Surrogate-model predictions

Within estimated HSE06, the nearest-neighbour pair of an interstitial Cu atom and a single C interstitial in monoclinic HfO2 (remark: shallow levels aren't counted) is found to have a ε(-2/-3) above the valence band maximum of 5.2 eV. The Mg_Ga-Mo_Ga complex in beta-Ga2O3 in C2/m was studied in ML-HSE06 (remark: shallow levels aren't counted), where its thermodynamic +2/+1 level above the valence band equals 1.73 eV. The Zn-on-B substitution and the Ge-on-B substitution on neighbouring sites in hexagonal BN was studied in ML-estimated HSE06 (remark: shallow levels aren't counted), where its energy of the 0/-2 transition above the valence band top equals 4.19 eV. Within estimated HSE06, Li on Al's site next to interstitial H in α-Al2O3 (remark: shallow levels aren't counted) is found to have a position of the -1/-3 level above the VBM of 6.66 eV. F on N's site next to interstitial O in alpha-GaN was studied in ML-predicted HSE06 (remark: shallow levels aren't counted), where its transition level for +2/0 relative to the VBM equals 0.79 eV. Within surrogate HSE06, the Cl_C-S_C pair in 4H-SiC (remark: shallow levels aren't counted) is found to have a +1/0 charge-state transition energy above the VBM of 2.89 eV. Within ML-estimated HSE06, a Si_C substitution next to a carbon interstitial in diamond (remark: shallow levels aren't counted) is found to have a transition level for +1/0 relative to the VBM of 1.18 eV.